Ca3ThTa6Se2S9 (Cm, no. 8) by ML-DFT (r2SCAN) => bulk modulus 103 GPa
La3Mg4GaSi2Bi2O17 (P21, no. 4) by ML-DFT (r2SCAN) => bulk modulus 109 GPa